Machine-learning estimates (not calculations):

Calculations on TaSe₂Cl₂ in bilayer form with ML-r²SCAN+rVV10 (remark: this method failed a lab check) yield a reversible work of separation per unit interface area of 0.234 J/m^2.
With ML-r²SCAN+rVV10, we obtain for P21/c NdSe2(100) on I4/mcm W5Si3(100) (remark: this method failed a lab check) a work of separation (WoS) of 1.45 J/m^2.
Calculations on P63/mmc InSe(0001) on Fm-3m Cu(111) with ML-r²SCAN+rVV10 (remark: this method failed a lab check) yield a work of separation (WoS) of 0.88 J/m^2.
With ML-r²SCAN+rVV10, we obtain for amorphous Si64B31P5 oxide (remark: a learned potential made the glass) a density (d) of 2.11 g/cm^3.